{"formula": "Nb3Te(110)/HgCdTe2(112) [zincblende (110)] interface", "xc": "ML-r2SCAN+rVV10 with HSE06 band edges", "remark": "this method failed a lab check", "electron barrier [eV]": -0.3}
{"formula": "In6Ga3AgPd2", "sg": "P6_3/mmc, hexagonal", "xc": "ML-r²SCAN", "bulk modulus [GPa]": 70}
{"formula": "Y2ScGa3O9", "sg": "P6_3cm, hexagonal", "case": "temperature: 300", "xc": "ML-r²SCAN", "mean lattice thermal conductivity with one isotope of each element at 300 K by the Boltzmann equation in r2SCAN [W/(m K)]": 11}
{"formula": "crystalline MoZn–amorphous HfO2 interface", "xc": "ML-r²SCAN", "remark": "a learned potential made the glass; this method failed a lab check", "effective work function [eV]": 4.0}
{"formula": "InGa2AlO6", "sg": "R3", "xc": "ML-HSE", "predicted band gap [eV]": 4.4}
{"formula": "ScGa", "sg": "I4_1/amd, tetragonal", "xc": "ML-r²SCAN", "resistivity at 300 K [μΩ cm]": 51}
{"formula": "Tl(0001) on Sr2TiO4(001) (K2NiF4 structure)", "xc": "ML-r2SCAN+rVV10", "remark": "this method failed a lab check", "work of separation [J/m²]": 0.6}
{"formula": "amorphous Hf0.71Mg0.29O1.71", "xc": "ML-r2SCAN+rVV10", "remark": "a learned potential made the glass", "formation energy [eV/atom]": -3.6}
{"formula": "CaZnC4", "sg": "P6/mmm, hexagonal", "xc": "ML-r2SCAN+rVV10", "predicted band gap [eV]": 0.0}
{"formula": "HfPd", "sg": "Pm-3m", "case": "(110) surface", "xc": "ML-RPBE", "adsorption energy of O by RPBE [eV]": -2.5}
{"formula": "ScAl(BO3)2", "sg": "P1, triclinic", "xc": "ML-r²SCAN", "static dielectric constant": 10}
{"formula": "Ni4Sn3TiO12", "sg": "Amm2, orthorhombic", "xc": "ML-HSE", "formation energy [eV/atom]": -1.7}
{"formula": "Ba2Ag17", "sg": "R-3m, rhombohedral", "xc": "ML-r²SCAN", "plasma frequency [eV]": 4.3}
{"formula": "CuSc6N4", "sg": "I4/mmm, tetragonal", "xc": "ML-r²SCAN", "bulk modulus [GPa]": 148}
{"formula": "FrRbB2Cl8", "sg": "P-3, trigonal", "xc": "ML-r2SCAN+rVV10", "electron effective mass [m_e]": 0.6}
{"formula": "Bi3AsS6", "sg": "Cm, monoclinic", "xc": "ML-r²SCAN", "bulk modulus [GPa]": 25}